These calculated values have been blurred a little, so none is exact.

Within the approximate DFT (r2SCAN) approximation, the transition level above valence band (-1/-2) for the (Ti_Hf + Sc_Hf) complex in monoclinic HfO2 (P2_1/c) takes the value 2.98 eV.
For the (O_i + W_Hf) complex in ZrHfO4 (Pc, compositionally ordered alloy) (remark: W_Hf–O_i(-5) may not be converged; some electrons of W_Hf–O_i(-5) may be the host's own), approximate hybrid DFT (HSE06) gives the metastable transition level below conduction band (-4/-5) as 1.42 eV.
The entry for the (Si_Zr + Ca_Zr) complex in monoclinic ZrO2 (remark: the host may rearrange around Ca_Zr–Si_Zr(0); the host may rearrange around Ca_Zr(0)) records the approximate hybrid DFT (HSE06) binding energy (positive if they attract) (between neutral defects) as about 1.31 eV.
In this work, the segregation energy from the bulk for Se_Si on the film side of the a-Ti0.50(Si,Ge)0.50/Si0.5Ge0.5 contact (wide sample 1, site 2, neighbors: 2 Ti + 1 Ge + 2 Si) at the approximate r²SCAN (VASP, relaxed) level is -2.23 eV.
The value we adopt for the approximate DFT (r2SCAN) upper bound on the migration barrier (in all three dimensions) of P_i diffusion in ZrHfO4 (Pc, ordered ferroelectric, q = -1) is about 1.70 eV.
Turning to Pd_i diffusion in Al5Y3O12 (Ia-3d, garnet, q = +2), the approximate DFT (r2SCAN) migration barrier (in all three dimensions) amounts to 0.5 eV.
In this work, the binding energy (positive if they attract) (between neutral defects) for the (Si_B + C_N) complex in zinc-blende BN at the approximate hybrid DFT (HSE06) level is 5.49 eV.
Q: What is the approximate hybrid DFT (HSE06) metastable transition level below conduction band (-1/-2) for the (V_Si + F_O) complex in zircon (ZrSiO4) (remark: F_O–v_Si can rearrange into a lower defect)? A: 3.8 eV.
Evaluating the transition level above valence band (0/-1) for the (Si_C + Mg_C) complex in C (Fd-3m) with approximate DFT (r2SCAN) gives 4.27 eV.
If you need the valence offset (film less substrate) for BiTaO4(010) (Pnna)/AlN(11-20) (P6_3mc), approximate r²SCAN+rVV10 with HSE06 band edges gives about -1.4 eV.
Within approximate hybrid DFT (HSE06), the segregation energy (from the interior of In0.25Ga0.75N) for In0.25Ga0.75N on (0001) GaN with S substitution for N at the interface (2.85·10¹⁴ at./cm²) comes to -0.1 eV.
Estimated hole barrier from the first layer into the second for In0.0625Al0.625Ga0.3125Sb/GaSb grown on GaSb(001) (approximate HSE06 + SOC): about -0.18 eV.
For boron incorporated in the film on the silicon site surrounded by 7 titanium and 3 silicon atoms (site 8) in sample 17 of silicon contacted with amorphous Ti0.50Si0.50, we find the approximate r²SCAN (VASP, relaxed) segregation energy from the bulk to be about -0.9 eV.
This section concerns the (V_O + Ca_Al) complex in sapphire (Al2O3), whose lowest energy found relative to the nearest pair (charge +1, 4.16 Å apart) in approximate DFT (r2SCAN) is 0.7 eV.
Turning to a PtSeS/BiOBr heterobilayer, the approximate r²SCAN+rVV10 with HSE06 band edges electron barrier from the lower sheet into the upper amounts to about -0.10 eV.
With approximate DFT (r2SCAN), the lowest energy found relative to the nearest pair (charge -1, 4.5 Å apart) for the (Li_Ga + C_Ga) complex in hexagonal GaN is 0.80 eV.
In the approximate hybrid DFT (HSE06) description of the (Sn_In + Mo_In) complex in cubic In2O3, the binding energy (positive if they attract) (Fermi level at the conduction band's bottom) is -0.62 eV.
Going by approximate hybrid DFT (HSE06), the binding energy (positive if they attract) (between neutral defects) for the (V_W + N_Se) complex in 2H-WSe2 (remark: N_Se–v_W(0) is lower with its parts further apart) should be -0.47 eV.
